crystal, theory, remark, separation work [J/m^2]
Pn-3m Ag2O(100) on P42/mnm SnO2(100), ML-r2SCAN+rVV10, this method failed a lab check, 1.4
tetragonal NiF2(110) deposited on rhombohedral Sb2Te3(0001), ML-r2SCAN+rVV10, this method failed a lab check, 0.3
rhombohedral CdCN2(01-12) deposited on cubic CdSe(100), ML-r2SCAN+rVV10, this method failed a lab check, 0.5
cubic Pt(111) deposited on trigonal CdAs2O6(10-10), ML-r2SCAN+rVV10, this method failed a lab check, 1.3